Rough figures, taken from calculations and perturbed at random

h-BN, nearest-neighbor Be_B–V_N pair / approximate HSE06 hybrid DFT / E(-/2-) - E_VBM: 5.7 eV
4H-SiC, nearest-neighbor F_C–P_Si pair / approximate HSE06 hybrid DFT / E_CBM - E(3+/2+): 2.52 eV
zinc-blende CdTe (space group F-43m), Na on Cd's site next to a vacancy of Te / approximate HSE06 hybrid DFT / binding energy of the complex for neutral defects (energy cost of separating the pair): 1.87 eV
α-Al2O3 (space group R-3c), Mg on Al's site next to interstitial H / approximate HSE06 hybrid DFT / binding energy of the complex for Mg_Al (q = -1) + Hᵢ (q = +1) -> (Mg_Al–Hᵢ) (q = 0) (energy cost of separating the pair): 0.57 eV